Formula; Symmetry; Functional; Remark; Result
SiC(110) (F-43m)/cubic ZnSe2(110) junction; -; ML-r2SCAN+rVV10; this method failed a lab check; ideal work of separation 1.64 J m⁻²
6H-Ba3YRu2O9; -; ML-r2SCAN; -; shear modulus G 56 GPa
Al1 Fe2 Ir1 (110) surface; #216; ML-RPBE; -; adsorption energy of atomic carbon at the GGA-RPBE level 1.75 eV
hexagonal CdSe(10-10)/tetragonal BaO2(001) junction; -; ML-r2SCAN+rVV10; this method failed a lab check; ideal work of separation 0.38 J m⁻²
ordered MgSe0.875S0.125; #216; ML-r2SCAN; -; r2SCAN electronic dielectric constant 4.18
orthorhombic Cu2CdGeS4(110)/cubic Si(100) heterostructure; -; ML-r2SCAN+rVV10 with HSE06 band edges; -; band offset VBM(Cu2CdGeS4) − VBM(Si) -0.53 eV
cubic TaC(100)/cubic CaSe(100) junction; -; ML-r2SCAN+rVV10; this method failed a lab check; ideal work of separation 0.68 J m⁻²
amorphous As–Sb–Se (33 at.% As, 11 at.% Sb and 56 at.% Se); -; ML-r2SCAN+D3; a learned potential made the glass; formation energy per atom (ΔEf) -0.06 eV/atom
monocalcium gallate (100) surface; #5; ML-r2SCAN; -; surface energy γ 1.16 J m⁻²
Al1 Ga1 Hg1 (11-20) surface; #156; ML-r2SCAN+rVV10; -; surface energy γ 0.61 J m⁻²
Mg2 O5 W1; #15; ML-r2SCAN; -; shear modulus G 74 GPa
Co3 Cr1 Cu2; #12; ML-r2SCAN; -; estimated band gap 0.00 eV